Estimates, from a fitted model

# ML-estimated bulk modulus [GPa]; ML-estimated thermal conductivity [W/(m K)]; ML-estimated mean atomic volume [Å³]
Fe$_{4}$O = 142 14.0 11.45
Pd$_{0.77}$W$_{0.23}$ = 231 28.5 14.57
I6IrRb2 (Pnma) = 13.6 0.60 39.0
Zn$_{3}$As$_{1.99}$Te$_{0.01}$ = 64 2.70 20.5
Cs4NiO3 = 26.0 0.81 27.3
MnGaPd$_{2}$ = 138 34.0 14.65
CaAs$_{2}$ = 45.9 2.04 22.9
Sr(InSi)$_{2}$ = 55 4.43 25.6
CGe12N22Sr3Y3 = 138 3.68 13.39
MoW$_{2}$S$_{6}$ = 55 81 17.80
Na2MgPO4Cl = 56 2.00 13.96
Fe$_{4}$P$_{2}$O$_{7}$ = 93 3.26 11.65
NdTm$_{4}$Mg$_{2}$CrSe$_{11}$ = 67 0.93 23.8
TiSnO = 105 11.6 15.62
P$_{4}$H$_{4}$BrNO$_{6}$ = 18.3 1.84 13.39
Ca2Zn2Si5O14 = 103 2.81 11.33